# Properties predicted by machine learning (not first-principles results)

1. CuAlSiAs2S (C2221): ML-r²SCANh static dielectric constant ε_0 10.4
2. ScCu₃S₃ (R-3): ML-HSE06+D3 static dielectric constant ε_0 16.5
3. Ca3Ga2P4 (Pnnm): ML-r²SCAN and r²SCAN+rVV10 static dielectric constant ε_0 16.2
4. Mg2FeMoPtO7 (P21/m): ML-r²SCAN+U, with HSE06's ε∞ static dielectric constant ε_0 15.2
5. FeAgSi₃O₈ (P-1): ML-r²SCAN static dielectric constant ε_0 6.8
6. NiTi₄V₆O₂₄ (R-3): ML-r²SCAN+U and HSE06 static dielectric constant ε_0 24.6
7. Mg₁₅Sb₃As₂P₅ (Pba2): ML-r²SCAN and r²SCAN+rVV10 static dielectric constant ε_0 18.0
8. MoW₂O₇ (P-1): ML-r²SCAN+U and HSE06 static dielectric constant ε_0 21.2
9. LiTlO (Pnma): ML-r²SCAN+U, with HSE06's ε∞ static dielectric constant ε_0 21.3
10. KLi3GdHo3Cd4P8 (P-1): ML-r²SCAN static dielectric constant ε_0 22.7
11. CaZn2O3 (Cc): ML-PBE0 static dielectric constant ε_0 8.5
12. RuCr₂BaO₆ (Pnma): ML-PBEsol+U static dielectric constant ε_0 17.0
13. MnF₂ (P4₂/mnm): ML-r²SCAN+U and HSE06 static dielectric constant ε_0 7.2
14. ZnAg₂SiTe₄ (I-42m): ML-HSEsol static dielectric constant ε_0 10.4
15. GeTcO₄ (Cmmm): ML-r²SCAN static dielectric constant ε_0 15.7
16. SnNa₂TeO₆ (Pnn2): ML-r²SCAN static dielectric constant ε_0 9.8